Estimated by a model fitted to DFT

When L10 MnPt(110) on a rock-salt HoS(100) substrate is calculated with ML-predicted r²SCAN+rVV10, the interfacial work of separation is 1.99 J m-2. When orthorhombic SrNbO3(100) on an orthorhombic LaScO3(100) substrate is calculated with ML-predicted r²SCAN+rVV10 (remark: this method failed a lab check: work of separation), the interfacial work of separation is 2.91 J m-2. We ran ML-predicted r²SCAN+rVV10 on orthorhombic Ag2SO4(001) on an orthorhombic SrCO3(100) substrate and found that its interfacial work of separation is 0.8 J m-2. When an Al(111)/HfN(110) stack is calculated with ML-predicted r²SCAN+rVV10 (remark: this method has passed no lab check, and failed one on pairs that react), the interfacial work of separation is 3.23 J m-2. We ran ML-predicted r²SCAN+rVV10 on rhombohedral MoB2(10-14) on a cubic ZrMo2(100) substrate and found that its interfacial work of separation is 3.99 J m-2. We ran ML-predicted r²SCAN+rVV10 on Sr(001) on PtCoO2(01−12) (delafossite structure) (remark: this method has passed no lab check, and failed one on pairs that react) and found that its interfacial work of separation is 2.22 J m-2. We ran ML-predicted r²SCAN+rVV10 on a Ca(111)/TaC(001) stack (remark: this method has passed no lab check, and failed one on pairs that react) and found that its interfacial work of separation is 1.88 J m-2. We ran ML-predicted r²SCAN+rVV10 on rhombohedral RbSmO2(0001) on a rhombohedral InSe(0001) substrate and found that its interfacial work of separation is 0.31 J m-2. When tetragonal Nb4N5(001) on an orthorhombic TiSi(210) substrate is calculated with ML-predicted r²SCAN+rVV10, the interfacial work of separation is 1.99 J m-2. When P2/c ScTaO4(010) on P63mc ZnO(10-10) is calculated with ML-predicted r²SCAN+rVV10, the interfacial work of separation is 1.88 J m-2. We ran ML-predicted r²SCAN+rVV10 on cubic PtSn2(110) on a trigonal Ti6O(10-10) substrate and found that its interfacial work of separation is 3.1 J m-2. We ran ML-predicted r²SCAN+rVV10 on hexagonal Ti(0001) on a hexagonal Mg(10-10) substrate and found that its interfacial work of separation is 2.45 J m-2. When cubic TiN(100) on a hexagonal LiPd(10-10) substrate is calculated with ML-predicted r²SCAN+rVV10, the interfacial work of separation is 1.96 J m-2. When monoclinic Gd3BiO3(100) on a cubic NaBr(100) substrate is calculated with ML-predicted r²SCAN+rVV10, the interfacial work of separation is 0.35 J m-2. We ran ML-predicted r²SCAN+rVV10 on a CuAu(101)/Na2O(111) stack (remark: this method failed a lab check: a work of adhesion's change between two substrates) and found that its interfacial work of separation is 0.64 J m-2. We ran ML-predicted r²SCAN+rVV10 on NaTl-type LiGa(100) on an orthorhombic BiTi8O7(010) substrate and found that its interfacial work of separation is 1.29 J m-2. When CrB-type NiB(010) on a rock-salt GdSb(100) substrate is calculated with ML-predicted r²SCAN+rVV10, the interfacial work of separation is 1.79 J m-2. We ran ML-predicted r²SCAN+rVV10 on P63/mmc Zr(0001) on P-31c Ti3O(0001) and found that its interfacial work of separation is 3.89 J m-2. We ran ML-predicted r²SCAN+rVV10 on cubic V3Ge(100) on a fcc Ag(100) substrate and found that its interfacial work of separation is 2.36 J m-2. We ran ML-predicted r²SCAN+rVV10 on hcp Er(0001) on a CrB-type NiB(111) substrate and found that its interfacial work of separation is 3.8 J m-2. When Fd-3m NdPt2(100) on Pm-3m SrTiO3(100) is calculated with ML-predicted r²SCAN+rVV10 (remark: this method failed a lab check: work of separation), the interfacial work of separation is 2.71 J m-2. When tetragonal K2PdCl4(001) on a trigonal SrMg2N2(10-11) substrate is calculated with ML-predicted r²SCAN+rVV10, the interfacial work of separation is 0.65 J m-2. We ran ML-predicted r²SCAN+rVV10 on orthorhombic Cu2GeTe3(010) on a monoclinic As2Se3(010) substrate (remark: this method failed a lab check: work of separation) and found that its interfacial work of separation is 0.37 J m-2. When tetragonal K2PtCl4(201) on an orthorhombic K2PtS2(011) substrate is calculated with ML-predicted r²SCAN+rVV10, the interfacial work of separation is 0.27 J m-2.